Output of a DFT surrogate for real and hypothetical materials (not calculations)

Calculations on the gallium vacancy in CsGaHO10P3 (P2/c) with ML-r²SCAN with HSE06 band edges (remark: further charges may be stable) yield a (-/0) level relative to the valence band maximum of 1.94 eV.
Calculations on As on O's site in SrCu2O2 (I41/amd) with ML-r²SCAN with HSE06 band edges (remark: further charges may be stable) yield a (-/0) level relative to the valence band maximum of 1.56 eV.
Calculations on an iron dopant on an yttrium site in BiO3Y (Pnma) with ML-r²SCAN with HSE06 band edges (remark: further charges may be stable) yield a (-/0) level relative to the valence band maximum of 2.04 eV.
Calculations on the ruthenium vacancy in PRuS (P21/c) with ML-HSE06 (remark: further charges may be stable) yield a (-/0) level relative to the valence band maximum of 0.76 eV.
Calculations on an iridium dopant on a carbon site in SrC4H4O6·H2O (P21) with ML-r²SCAN with HSE06 band edges (remark: further charges may be stable) yield a (-/0) level relative to the valence band maximum of 3.63 eV.
With ML-r²SCAN with HSE06 band edges, we obtain for the zirconium vacancy in Se5Sr3Zr (Pnma) (remark: further charges may be stable) a (-/0) level relative to the valence band maximum of 0.86 eV.
Calculations on a cobalt dopant on a gold site in Au2O10Se3 (Cmc21) with ML-r²SCAN+rVV10 with HSE06 band edges (remark: further charges may be stable) yield a (-/0) level relative to the valence band maximum of 2.30 eV.
Calculations on a nitrogen dopant on a sulfur site in CdCu2S2Se2Si (C2) with ML-HSE06 (remark: further charges may be stable) yield a (-/0) level relative to the valence band maximum of 0.50 eV.
Calculations on Ag vacancy in Ag6Zn3As4Se12 (R3) with ML-HSE06 (remark: further charges may be stable) yield a (-/0) level relative to the valence band maximum of 0.08 eV.
With ML-r²SCAN with HSE06 band edges, we obtain for a nickel dopant on an aluminum site in AlIn7P8 (F-43m) (remark: further charges may be stable) a (-/0) level relative to the valence band maximum of 0.64 eV.
With ML-r²SCAN with HSE06 band edges, we obtain for a fluorine dopant on an oxygen site in Ba3O6PtZn (R-3c) (remark: further charges may be stable) a (-/0) level relative to the valence band maximum of 2.40 eV.
With ML-r²SCAN+rVV10 with HSE06 band edges, we obtain for Cu vacancy in CuHgSeBr (Pmma) (remark: further charges may be stable) a (-/0) level relative to the valence band maximum of 0.19 eV.
With ML-r²SCAN+rVV10 with HSE06 band edges, we obtain for a manganese dopant on a platinum site in rubidium hexachloroplatinate(IV) (Rb2PtCl6) (Fm-3m) (remark: further charges may be stable) a (-/0) level relative to the valence band maximum of 2.41 eV.
Calculations on Mg on As's site in Mg3(AsS4)2 (P21/c) with ML-r²SCAN with HSE06 band edges (remark: further charges may be stable) yield a (-/0) level relative to the valence band maximum of 1.47 eV.
With ML-r²SCAN with HSE06 band edges, we obtain for a nitrogen dopant on an oxygen site in magnesium selenate (MgSeO4) (Cmcm) (remark: further charges may be stable) a (-/0) level relative to the valence band maximum of 2.93 eV.
With ML-HSE06, we obtain for a nitrogen antisite on the boron site in BCeN2 (R-3c) (remark: further charges may be stable) a (-/0) level relative to the valence band maximum of 1.66 eV.
With ML-DD-RSH-CAM, we obtain for Cu on S's site in CuScS2 (P63/mmc) (remark: further charges may be stable) a (-/0) level relative to the valence band maximum of 2.04 eV.
With ML-HSE06, we obtain for a molybdenum dopant on a technetium site in potassium tetraoxotechnetate(VII) (KTcO4) (I41/a) (remark: further charges may be stable) a (-/0) level relative to the valence band maximum of 2.36 eV.
With ML-r²SCAN with HSE06 band edges, we obtain for a cobalt dopant on a magnesium site in Ba2C6MgN6O6 (R-3) (remark: further charges may be stable) a (-/0) level relative to the valence band maximum of 4.93 eV.
With ML-DD-RSH-CAM, we obtain for a tungsten dopant on an antimony site in Li4Nb3O12Sb (R3) (remark: further charges may be stable) a (-/0) level relative to the valence band maximum of 5.02 eV.
Calculations on H vacancy in BaH2 (Pnma) with ML-r²SCAN with HSE06 band edges (remark: further charges may be stable) yield a (-/0) level relative to the valence band maximum of 3.80 eV.
With ML-r²SCAN with HSE06 band edges, we obtain for Sr on Ba's site in BaI2 (Fm-3m) (remark: further charges may be stable) a (-/0) level relative to the valence band maximum of 4.44 eV.
With ML-r²SCAN+rVV10 with HSE06 band edges, we obtain for Ta vacancy in LiCu2TaS4 (P-42m) (remark: further charges may be stable) a (-/0) level relative to the valence band maximum of 1.46 eV.
Calculations on N vacancy in RbPO2NH (R-3) with ML-r²SCAN with HSE06 band edges (remark: further charges may be stable) yield a (-/0) level relative to the valence band maximum of 3.95 eV.
Calculations on interstitial selenium in Mg2SSe (Pnma) with ML-HSE06 (remark: further charges may be stable) yield a (-/0) level relative to the valence band maximum of 2.83 eV.
With ML-HSE06, we obtain for a chlorine dopant on an oxygen site in Cd2O5Y2 (Ima2) (remark: further charges may be stable) a (-/0) level relative to the valence band maximum of 2.67 eV.
With ML-r²SCAN with HSE06 band edges, we obtain for the sulfur vacancy in Mg2Mo3S8 (P63mc) (remark: further charges may be stable) a (-/0) level relative to the valence band maximum of 1.42 eV.
Calculations on a cobalt dopant on a tantalum site in sodium hexafluorotantalate (NaTaF6) (R-3) with ML-r²SCAN with HSE06 band edges (remark: further charges may be stable) yield a (-/0) level relative to the valence band maximum of 3.98 eV.
Calculations on the nitrogen vacancy in C6H6N6O3 (P21/m) with ML-r²SCAN with HSE06 band edges (remark: further charges may be stable) yield a (-/0) level relative to the valence band maximum of 2.92 eV.
Calculations on a nitrogen dopant on an oxygen site in Ni4O9Ta2 (P-3c1) with ML-DD-RSH-CAM (remark: further charges may be stable) yield a (-/0) level relative to the valence band maximum of 2.51 eV.
With ML-r²SCAN with HSE06 band edges, we obtain for a zirconium dopant on a rhodium site in rhodium orthovanadate (RhVO4) (I41/amd) (remark: further charges may be stable) a (-/0) level relative to the valence band maximum of 2.33 eV.
Calculations on Li on Zn's site in ZnO (F-43m) with ML-r²SCAN with HSE06 band edges (remark: further charges may be stable) yield a (-/0) level relative to the valence band maximum of 0.27 eV.